Y(H2AsO4)3 [#161] / ML-r²SCAN / E_ZPE: 136 meV per atom
TaTi4V2O15 [#12] / ML-r²SCAN / E_ZPE: 72.0 meV per atom
Bi(NO3)2 [P21/c] / ML-r2SCAN+rVV10 / E_ZPE: 98 meV per atom
Ra2Lu2Ta7RhO24 [P63/mmc] / ML-r²SCAN / E_ZPE: 65.7 meV per atom